Estimated by a model fitted to DFT

surrogate r2SCAN+rVV10 predicts that Cmcm HfSi2(021) on R-3m CuGaO2(01-12) (remark: this method failed a lab check: work of separation) has a W_sep of 1.07 J/m^2.
surrogate r2SCAN+rVV10 predicts that tungsten disilicide (110) on top of cubic gallium nitride (110) (remark: this method failed a lab check: work of separation) has a W_sep of 2.29 J/m^2.
surrogate r2SCAN+rVV10 gives P63/mmc V2AlC(0001) on I4/mmm ZrH2(112) a W_sep of 3.01 J/m^2.
surrogate r2SCAN+rVV10 predicts that hexagonal cobalt(0001) on top of SnF3(110) (remark: this method failed a lab check: work of separation) has a W_sep of 1.03 J/m^2.
surrogate r2SCAN+rVV10 gives TiGa3(112) on top of dimolybdenum nitride (100) a W_sep of 2.95 J/m^2.
surrogate r2SCAN+rVV10 predicts that niobium diantimonide (20-1) on top of thulium oxysulfide (01-11) (remark: this method failed a lab check: work of separation) has a W_sep of 1.14 J/m^2.
surrogate r2SCAN+rVV10 predicts that Im-3m Na(110) on R-3m NaInSe2(10-14) (remark: this method failed a lab check: work of separation) has a W_sep of 0.77 J/m^2.
surrogate r2SCAN+rVV10 predicts that NbIr(101) on top of rhombohedral germanium telluride (11-20) (remark: this method failed a lab check: work of separation) has a W_sep of 2.06 J/m^2.
surrogate r2SCAN+rVV10 gives hafnium diboride (0001) on top of La4Ti3O12(01-12) (remark: this method failed a lab check: work of separation) a W_sep of 1.75 J/m^2.
surrogate r2SCAN+rVV10 predicts that calcium oxide (100) on top of calcium molybdate (001) has a W_sep of 0.58 J/m^2.
surrogate r2SCAN+rVV10 gives lithium(111) on top of platinum silicide (101) a W_sep of 2.74 J/m^2.
surrogate r2SCAN+rVV10 gives the scandium(0001)/Ti-terminated lead titanate (100) interface (remark: this method failed a lab check: a work of adhesion's change between two substrates) a W_sep of 3.04 J/m^2.
surrogate r2SCAN+rVV10 predicts that ZnPtF6(01-12) on top of copper indium diselenide (101) has a W_sep of 0.61 J/m^2.
surrogate r2SCAN+rVV10 predicts that pentatantalum trisilicide (110) on top of tantalum nitride (11-20) (P-6m2) has a W_sep of 4.19 J/m^2.
surrogate r2SCAN+rVV10 predicts that titanium(10-11) on top of Ir4Si5(001) has a W_sep of 4.55 J/m^2.
surrogate r2SCAN+rVV10 predicts that niobium digermanide (10-11) on top of TiGa3(112) has a W_sep of 2.37 J/m^2.